Values estimated by a neural network for real and hypothetical materials (not simulated directly).

a-LuO0.91N0.39/1L WSe2 gate stack
functional: ML-r2SCAN with hybrid band edges
remark: a learned potential made the glass; this method failed a lab check
conduction band offset (barrier for electrons): 2.0 eV

amorphous Ti0.6Ta0.4O2.2 on Si3Ge
functional: ML-r2SCAN with hybrid band edges
remark: a learned potential made the glass; this method failed a lab check
conduction band offset (barrier for electrons): 0.5 eV

amorphous Si0.8Zr0.2O2 on Si
functional: ML-r2SCAN with hybrid band edges
remark: a learned potential made the glass; this method failed a lab check
conduction band offset (barrier for electrons): 2.6 eV

a-Si0.6Al0.4O0.72N0.72/4H-SiC gate stack
functional: ML-r2SCAN with hybrid band edges
remark: a learned potential made the glass; this method failed a lab check
conduction band offset (barrier for electrons): 1.5 eV

amorphous HfCaO3 on GaN
functional: ML-r2SCAN with hybrid band edges
remark: a learned potential made the glass; this method failed a lab check
conduction band offset (barrier for electrons): 1.8 eV

a-Tb0.8Ho0.2O1.5/4H-SiC gate stack
functional: ML-r2SCAN with hybrid band edges
remark: a learned potential made the glass; this method failed a lab check; 4f levels left out
conduction band offset (barrier for electrons): -0.3 eV

a-Al0.8Sn0.2O1.6/4H-SiC gate stack
functional: ML-r2SCAN with hybrid band edges
remark: a learned potential made the glass; this method failed a lab check
conduction band offset (barrier for electrons): -0.4 eV

a-Ca2Ga2O5/4H-SiC gate stack
functional: ML-r2SCAN with hybrid band edges
remark: a learned potential made the glass; this method failed a lab check
conduction band offset (barrier for electrons): -0.6 eV

a-ScO1.29N0.14/1L MoSe2 gate stack
functional: ML-r2SCAN with hybrid band edges
remark: a learned potential made the glass; this method failed a lab check
conduction band offset (barrier for electrons): 2.3 eV

a-Dy0.5Si0.5N1.17/4H-SiC gate stack
functional: ML-r2SCAN with hybrid band edges
remark: a learned potential made the glass; this method failed a lab check; 4f levels left out
conduction band offset (barrier for electrons): 0.4 eV

a-La0.5Sc0.5O0.91N0.39/InGaAs2 gate stack
functional: ML-r2SCAN with hybrid band edges
remark: a learned potential made the glass; this method failed a lab check
conduction band offset (barrier for electrons): 2.0 eV

a-La2O3/SiGe gate stack
functional: ML-r2SCAN with hybrid band edges
remark: a learned potential made the glass; this method failed a lab check
conduction band offset (barrier for electrons): 2.1 eV